# Surrogate-model predictions for possibly hypothetical materials

We ran ML-r2SCAN+rVV10 on Fm-3m CaTe(100) on Fm-3m Cs2SnCl6(110) and found that its interface dipole potential is 0.1 eV.
When a film of CrSb (10-10) on MgAs4 (101) is calculated with ML-r2SCAN+rVV10, the interface dipole potential is 0.5 eV.
When a film of RbErO2 (10-14) on CdF2 (111), coincidence cell 2 is calculated with ML-r2SCAN+rVV10, the interface dipole potential is -1.8 eV.
We ran ML-r2SCAN+rVV10 on a film of CaAl4O7 (11-1) on SrCN2 (01-12) and found that its interface dipole potential is 1.1 eV.
We ran ML-r2SCAN+rVV10 on a film of Cu2O (111) on CuAlTe2 (110) and found that its interface dipole potential is 0.0 eV.
When F-43m InSb(100) on Cmme Pb2OClF(010) is calculated with ML-r2SCAN+rVV10, the interface dipole potential is 0.1 eV.
When a film of SnS2 (0001) on SnO (001) is calculated with ML-r2SCAN+rVV10, the interface dipole potential is 0.7 eV.
When a film of SrO (100) on CsPbCl3 (100) is calculated with ML-r2SCAN+rVV10, the interface dipole potential is -1.6 eV.
We ran ML-r2SCAN+rVV10 on a film of Li2Se (110) on Sr3Ti2O7 (001) and found that its interface dipole potential is 2.0 eV.
We ran ML-r2SCAN+rVV10 on a film of Ti2C (100) on rhombohedral Al2O3 (01-12), coincidence cell 2 and found that its interface dipole potential is 0.4 eV.
We ran ML-r2SCAN+rVV10 on a film of MgB7 (001) on hexagonal CdSe (11-20) and found that its interface dipole potential is -0.3 eV.
When a film of cubic SrZrO3 (100) on BiF3 (010) is calculated with ML-r2SCAN+rVV10, the interface dipole potential is -1.6 eV.